Formula & Space group & Case & Functional & Remark & Result \\
\hline
S₄SnSr₃ & I4/mmm, no. 139 & tin-on-sulfur antisite (Sn_S), in the growth that favours it most & ML-r²SCAN+rVV10 with HSE06 band edges & further charges may be stable & formation energy with the Fermi level at midgap 2.67 eV \\
TiN(001) in contact with baddeleyite-type ZrO₂(111) & - & - & ML-r²SCAN+rVV10 & this method failed a lab check & work of separation W_sep 1.09 J/m2 \\